Estimated by a model fitted to DFT

crystal	case	method	result
tetragonal germanium oxide	Sc_Ge–Ba_Ge	estimated HSE06	binding energy of the complex (energy released on pairing) for p-type limit, EF = Ev 0.93 eV
3C-carborundum	Sn_Si–Be_Si	estimated HSE06	binding energy of the complex (energy released on pairing) for Be_Si²⁻ + Sn_Si⁰ → (Be_Si–Sn_Si)²⁻ 0.04 eV